{"formula": "non-crystalline Ti0.54Si0.46O2", "xc": "ML-DFT (r2SCAN)", "remark": "a learned potential made the glass", "estimated Eg (with band tails) [eV]": 3.11}
{"formula": "non-crystalline Al0.72Sc0.15Si0.09Sr0.04O1.53", "xc": "ML-hybrid DFT (HSE06)", "remark": "a learned potential made the glass", "estimated Eg (with band tails) [eV]": 5.40}
{"formula": "amorphous As78Fe12Sc10 oxynitride with 34% N", "xc": "ML-hybrid DFT (HSE06)", "remark": "a learned potential made the glass", "estimated Eg (with band tails) [eV]": 3.08}
{"formula": "non-crystalline tellurium oxynitride (N/(N+O) = 0.2)", "xc": "ML-DFT (r2SCAN)", "remark": "a learned potential made the glass", "estimated Eg (with band tails) [eV]": 1.96}